Estimates, from a fitted model

For each compound: ML-estimated coefficient of thermal expansion [10⁻⁶/K]; ML-estimated polycrystalline bulk modulus [GPa]; ML-estimated enthalpy of formation from the elements [eV/atom]; ML-estimated volume per atom [Å³ per atom]
FeAsO₀.₂Se₂.₈: 15.7, 28, -0.29, 23.2
RbYSb6W2O17: 13.7, 47, -1.97, 15.87
Cr1 Na1 S6 Si2: 13.9, 37, -0.98, 20.5
Sc₃PbC₀.₉₈N₀.₀₂ [Pm3̄m, No. 221]: 9.4, 110, -0.83, 18.54
Hf₀.₄₉₃₅Fe₂C₀.₂₆₂N₀.₁₆₄₅: 9.8, 180, -0.31, 12.18
Ge1 Nd1 Ta1: 9.6, 100, -0.65, 21.9
Ba₀.₆CdCa₀.₄O₃: 14.6, 90, -1.80, 14.68
Er1 Li5 S4: 20.4, 47, -1.74, 17.37
Cu1 V3: 9.5, 170, 0.00, 13.41
fluorine (F): 44.1, 4.0, -0.22, 15.15
HfSc2Ge2O9: 4.5, 190, -3.06, 11.44
Ge2B2O7 [C2/m]: 6.3, 90, -2.27, 10.67
Lu1 Na1 O8 W2: 10.1, 120, -2.66, 12.21
Hf1 Mg1 N2 [Pna2₁, No. 33]: 7.1, 180, -1.65, 11.58
Ca3AsClS4: 17.4, 41, -1.77, 23.7
Hf1 Ni7 Ti1: 11.1, 190, -0.45, 12.15
B3 O10 Sr4 Y1 [Cm, No. 8]: 9.7, 80, -3.26, 13.64
O8 Rb1 Te2 Y1: 10.7, 75, -1.93, 14.76
I0.99Br0.01: 64.0, 7.9, -0.03, 43.2
Br16 H1 Ta3: 34.4, 9, -0.92, 31.3
Hf₀.₂₂Ta₀.₇₈C₀.₉₄: 7.2, 320, -0.85, 11.29
O7 Os2 Sr2: 7.8, 150, -2.01, 12.95
SrCo2: 15.3, 74, 0.11, 18.01
Sr3MgTa2O9: 8.7, 150, -3.34, 12.82
Cr₂Ni₀.₂Co₀.₈O₄: 7.8, 200, -2.11, 10.31
Ge6 Nd6 O25 Si2: 7.1, 140, -2.97, 13.03
Pt0.8Rh0.2 [Fm-3m]: 9.0, 270, 0.02, 14.79
Au1 Cs9 Li6 Mo6 O27: 25.1, 28, -2.14, 19.08
I4 Na2 O20 Zr3 [P1̄, No. 2]: 19.1, 56, -1.52, 14.32
Ca₀.₆₈Eu₀.₃₂WO₃: 8.6, 170, -2.67, 12.43
K2H2SeO5: 36.7, 23, -1.42, 14.63
Fe1 H6 Zn2 [Fm3̄m, No. 225]: 22.6, 77, -0.03, 7.24